A fitted model's guesses for possibly hypothetical materials (not calculations)

* amorphous GeO2-HfO2-SiO2-ZrO2 (molar ratio 41:28:17:14): ML-r2SCAN+rVV10 (remark: a learned potential made the glass) per-atom formation energy -2.72 eV per atom